Surrogate-model predictions

Q: What does ML-predicted r²SCAN+rVV10 give for Bi2Te2Se(0001) on an InGaO3(0001) substrate?
A: The work of separation W_sep is 0.25 J/m².

Task: estimate the ML-predicted r²SCAN+rVV10 result for SrTl(111) on a NbO(100) substrate.
Answer: work of separation W_sep 1.89 J/m²

Task: estimate the ML-predicted r²SCAN+rVV10 result for Bi2Te3(0001) on a NdN(100) substrate.
Answer: work of separation W_sep 0.67 J/m²

Q: What does ML-predicted r²SCAN+rVV10 give for P-3m1 HfS2(0001) on I-42m Cu2HgSiTe4(103)?
A: The work of separation W_sep is 0.28 J/m².

Task: estimate the ML-predicted r²SCAN+rVV10 result for I4/mmm WSi2(110) on Fm-3m RbF(100) (remark: this method failed a lab check: work of separation).
Answer: work of separation W_sep 0.75 J/m²

Task: estimate the ML-predicted r²SCAN+rVV10 result for Fm-3m AcH2(111) on R-3c Zr3O(0001).
Answer: work of separation W_sep 1.92 J/m²

Q: What does ML-predicted r²SCAN+rVV10 give for HfRu(110) on a Ta3AlC2(0001) substrate?
A: The work of separation W_sep is 4.7 J/m².

Task: estimate the ML-predicted r²SCAN+rVV10 result for Co(0001) on a Nb-terminated NbB2(0001) substrate (remark: this method has passed no lab check, and failed one on pairs that react).
Answer: work of separation W_sep 5.26 J/m²